Properties predicted by machine learning for materials that may not exist (not simulated directly)

| Crystal | Space group | Theory | Effective hole mass [mₑ] |
|---|---|---|---|
| MgV2S4 (magnesium vanadium sulfide) | P1 | ML-r²SCAN | 4.1 |
| U2Tl4SnGeTe8 | Cc | ML-r²SCAN+rVV10 | 2.19 |
| Sr3ZnIrO6 | C2/c | ML-r²SCAN | 3.20 |
| RbBaPuO4 (rubidium barium plutonium oxide) | I4mm | ML-r²SCAN+U | 4.6 |